Surrogate-model predictions

ML-predicted r²SCAN+rVV10 run on Fm-3m BaO(100) on Fm-3m SrS(100) finished: ideal work of separation = 0.43 J/m^2
ML-predicted r²SCAN+rVV10 run on C2/m CoGe(100) on Pbca ZnSb(001) (remark: this method failed a lab check: work of separation) finished: ideal work of separation = 1.44 J/m^2